Q: What does ML-r2SCAN give for In₄Zr₃Y₂ [P2₁/c]?
A: The volume per atom is 25 Å³ per atom.

Task: estimate the ML-rev-vdW-DF2 result for K2Al(CO3)(PO4) [Fdd2].
Answer: volume per atom 15 Å³ per atom

Task: estimate the ML-r²SCAN+rVV10 result for TlSiGeBiSe₆ [P3m1].
Answer: volume per atom 28 Å³ per atom

Task: estimate the ML-r2SCAN result for ZnCdLi₄Si₄O₁₂ [C2].
Answer: volume per atom 11 Å³ per atom

Q: What does ML-HSEsol give for SnNi₂Be₂HfS₈ [P2₁]?
A: The volume per atom is 17 Å³ per atom.

Q: What does ML-r²SCAN+rVV10 give for Tl2ZnTe2 [C2/c]?
A: The volume per atom is 33 Å³ per atom.

Q: What does ML-r2SCAN give for Mg4Na2Fe3 [C2/m]?
A: The volume per atom is 21 Å³ per atom.

Q: What does ML-r2SCAN give for Al₂GaScO₆ [Pna2₁]?
A: The volume per atom is 9.9 Å³ per atom.

Task: estimate the ML-r2SCAN result for MoSnGaO₆ [Immm].
Answer: volume per atom 11 Å³ per atom

Q: What does ML-r2SCAN give for MoY2Rh2 [C2/m]?
A: The volume per atom is 20 Å³ per atom.

Task: estimate the ML-r2SCAN result for Hg3SeS [Ama2].
Answer: volume per atom 28 Å³ per atom

Q: What does ML-r2SCAN give for Au₂Pt₆Fe [C2/m]?
A: The volume per atom is 16 Å³ per atom.